Estimates, from a fitted model

Each compound, then its ML-estimated band gap E_g [eV]
Al$_{0.59}$B$_{0.41}$N 5.91
ErINa$_{2}$O$_{8}$Si$_{2}$ 4.36
AsCeS$_{3}$Se$_{2}$Sn$_{5}$ 0.74
orthorhombic La$_{4.95}$Ca$_{0.05}$As$_{2}$S$_{9}$Cl$_{3}$ (space group #57) 2.86
Al$_{2}$FeTe$_{3.96}$Se$_{0.04}$ 1.40
V2FeCdO7 1.82
InNaS$_{4}$Si 3.34
Ga$_{1.12}$Sb$_{0.88}$Te$_{0.15}$ 0.72